Approximate values: calculated results with some random noise added.

Modelling Re migration by the vacancy mechanism in Au (Fm-3m, fcc, on Au's site, paired with a vacancy of Au) with approximate r2SCAN, one finds that the activation energy of diffusion is about 1.83 eV.
Note that the approximate r2SCAN activation energy of diffusion for vanadium migration by the vacancy mechanism in Pt (Fm-3m, fcc, on Pt's site, paired with a vacancy of Pt) (remark: In r2SCAN the guest polarises the host, so that the supercell has 14 Bohr magnetons at the lowest form, and 4 at the saddle) is about 1.8 eV.
For migration of the In_{Co}–V_{Co} pair in hcp Co (P6_3/mmc), the activation energy of diffusion expected from approximate r2SCAN is 2.5 eV.
Modelling migration of the Cu_{Ta}–V_{Ta} pair in bcc Ta (Im-3m) with approximate r2SCAN, one finds that the activation energy of diffusion is 4.02 eV.
If approximate r2SCAN is used for migration of the Ge_{Mo}–V_{Mo} pair in Mo, the resulting activation energy of diffusion is 4.11 eV.
For the activation energy of diffusion for migration of the Sn_{Pt}–V_{Pt} pair in Pt, the approximate r2SCAN value is about 1.89 eV.
Estimated activation energy of diffusion for migration of the Al_{W}–V_{W} pair in W (approximate r2SCAN): 5.8 eV.
The activation energy of diffusion that approximate r2SCAN assigns to migration of the Sn_{Co}–V_{Co} pair in hcp Co (P6_3/mmc) is 2.70 eV.
In the case of Cr migration by the vacancy mechanism in Pt (Fm-3m, fcc, on Pt's site, paired with a vacancy of Pt) (remark: In r2SCAN the guest polarises the host, so that the supercell has 14 Bohr magnetons at the lowest form, and 8 at the saddle), the activation energy of diffusion from approximate r2SCAN is about 2.09 eV.
Entry for migration of the Mn_{Mo}–V_{Mo} pair in Mo: approximate r2SCAN activation energy of diffusion = 4.49 eV.
Estimated activation energy of diffusion for migration of the Ge_{Ta}–V_{Ta} pair in bcc Ta (Im-3m) (approximate r2SCAN): 3.20 eV.
